Rough figures, taken from calculations and perturbed at random.

Within approximate PBE0, the E_bind ((Lu_{Hf}–Zr_{Hf})′ formed from Lu_{Hf}′ + Zr_{Hf}×, positive if bound) for a lutetium-for-hafnium substitution complexed with a zirconium-for-hafnium substitution (Lu_{Hf}–Zr_{Hf}) in baddeleyite-type hafnium dioxide comes to -0.12 eV.
Our approximate HSE06 hybrid DFT estimate of the E_bind (E_F = E_v + E_g/2, positive if bound) for a carbon-for-oxygen substitution complexed with a tungsten-for-hafnium substitution (C_{O}–W_{Hf}) in ordered Hf₀.₅Zr₀.₅O₂ (Pc, ordered alloy) (remark: the host may rearrange around C_O(+4)) is 2.12 eV.
The approximate r2SCAN meta-GGA data give the E_bind ((Vac_{O}–Vac_{O})× formed from Vac_{O}× + Vac_{O}×, positive if bound) for an oxygen divacancy (Vac_{O}–Vac_{O}) in bromellite (beryllium monoxide) as about 0.22 eV.
What does approximate r2SCAN meta-GGA give for the E_bind ((As_{Te}–Vac_{Cd})′′ formed from As_{Te}′ + Vac_{Cd}′, positive if bound) of an arsenic-for-tellurium substitution complexed with a cadmium vacancy defect (As_{Te}–Vac_{Cd}) in cubic cadmium(II) telluride (remark: As_Te–v_Cd can rearrange into a lower defect)? about -0.37 eV.
Approximate HSE06 hybrid DFT E_bind ((Cu_{Zn}–Li_{Zn})′ formed from Cu_{Zn}× + Li_{Zn}′, positive if bound) for a copper-for-zinc substitution complexed with a lithium-for-zinc substitution (Cu_{Zn}–Li_{Zn}) in zincite (zinc monoxide) (remark: Li_Zn probably holds its hole too weakly here): 0.05 eV.
For the E_bind ((Sb_{Ge}–Vac_{O})••• formed from Sb_{Ge}• + Vac_{O}••, positive if bound) of an antimony-for-germanium substitution complexed with an oxygen vacancy defect (Sb_{Ge}–Vac_{O}) in rutile germanium oxide, approximate PBE0 yields -1.9 eV.
In this work, the E_bind ((Al_{Hf}–Ta_{Hf})′′ formed from Al_{Hf}′ + Ta_{Hf}′, positive if bound) for an aluminum-for-hafnium substitution complexed with a tantalum-for-hafnium substitution (Al_{Hf}–Ta_{Hf}) in ordered Hf₀.₅Zr₀.₅O₂ (Pc, ordered alloy) at the approximate PBE0 level is about -0.2 eV.
Note on an arsenic-on-gallium antisite defect complexed with an arsenic-on-gallium antisite defect (As_{Ga}–As_{Ga}) in ZB gallium monoarsenide: E_bind ((As_{Ga}–As_{Ga})•• formed from As_{Ga}• + As_{Ga}•, positive if bound) with approximate HSE06 hybrid DFT is -0.4 eV.
